Compound; Symmetry; Theory; Long-wavelength refractive index
PbNO₃H; P2₁/c; ML-r²SCAN+rVV10 shifted to the HSE06 gap; 1.97
Ba₂CaCuFe₂F₁₄; Cc; ML-r²SCAN+U shifted to the HSE06 gap; 1.522